Rough figures, taken from calculations and perturbed at random.

Approximate HSE puts the binding energy for neutral defects (positive if bound) for a nearest-neighbor C_S–P_S pair in 2H-moly disulfide at about 0.45 eV.
This section concerns GaAs/GaAs0.8125P0.0625Sb0.125 on In0.3125Al0.6875P(001), whose band offset VBM(GaAs) − VBM(GaAs0.8125P0.0625Sb0.125) in approximate HSE06 + spin-orbit coupling is about -0.2 eV.
Using approximate dielectric-dependent hybrid + spin-orbit coupling, we find that the band offset VBM(β-Al0.75In0.5Ga0.75O3) − VBM(β-Ga2O3) for β-Al0.75In0.5Ga0.75O3/β-Ga2O3 on β-Ga2O3(010) (remark: this method failed a lab check: barrier for holes) is about -0.26 eV.
Estimated band offset VBM(TmOI) − VBM(InGaP2) for tetragonal TmOI(001) grown on tetragonal InGaP2(100) [zincblende (110)] (remark: 4f levels left out) (approximate r²SCAN+rVV10 with HSE06 band edges): -1.16 eV.
Our approximate r²SCAN estimate of the energy change on moving the impurity from the main interface site to the Si site in the second atomic layer of Si0.75Ge0.25 for Al in place of Ge or Si at the interface of Si0.75Ge0.25 on Si(110) (1.19×10¹⁴ per cm²) (remark: the alloy is an ordered stand-in) is about 0.1 eV.
Evaluating the grain boundary segregation free energy for Y solute in Ru at 700 K with approximate r²SCAN gives -1.03 eV.
Result for B for Si in the film (site 3, with 2 Ti and 4 Si as neighbours) at a contact of amorphous Ti0.33Si0.67 on Si, sample 3, approximate r²SCAN (VASP, relaxed) level, change in electron Schottky barrier height: about -0.10 eV.
The binding energy for neutral defects (positive if bound) that approximate HSE assigns to B on Si's site next to F on O's site in HfSiO4 (I41/amd) is about 6.86 eV.
In the approximate HSE description of a nearest-neighbor C_O–La_Zr pair in monoclinic zirconium(IV) oxide (remark: the host may rearrange around C_O–La_Zr(+5); C_O–La_Zr(+5) may not be converged), the metastable E_c − ε(5+/4+) is 2.72 eV.
Modelling a nearest-neighbor Al_Hf–Va_O pair in m-hafnium(IV) oxide with approximate HSE, one finds that the ε(+/0) − E_v is 4.7 eV.
For a nearest-neighbor C_Si–Va_Si pair in 3C-carborundum (F-43m, #216) (remark: C_Si–v_Si can rearrange into a lower defect; v_Si can rearrange into a lower defect), the approximate HSE binding energy for neutral defects (positive if bound) is 0.9 eV.
In the approximate HSE description of a nearest-neighbor N_O–H_i pair in C-type scandium sesquioxide, the metastable ε(4+/3+) − E_v is 0.5 eV.
Method: approximate r²SCAN; property: ΔE relative to the closest pair (lowest found, q = +1, d = 3.86 Å); structure: F on O's site next to La on Al's site in alpha-Al2O3 (R-3c); value: 0.5 eV.
The value we adopt for the approximate r²SCAN (VASP, on a learned potential's structure, cutoff ev: 450, mesh ang: 32, semicore: True) segregation energy normalized by the number of defects of the Cl-doped Rh Σ3(112) grain boundary (interstitial sites 1 and 3 both occupied) is -2.01 eV.
Estimated segregation energy normalized by the number of defects for a Σ5 (310) boundary in molybdenum containing a substitutional sulfur impurity at the expanded site (approximate r²SCAN (VASP, on a learned potential's structure, coarse mesh)): about -3.0 eV.
At the approximate HSE level, the binding energy for neutral defects (positive if bound) for La on Hf's site next to W on Hf's site in HfZrO4 (Pc, an ordered alloy) is about 3.69 eV.
Going by approximate r²SCAN+rVV10, the work per unit area to separate the interface into two free surfaces for an orthorhombic FeAl6(111)/orthorhombic Si2CN4(100) junction (remark: this method failed a lab check: work of separation) should be about 1.48 J/m2.
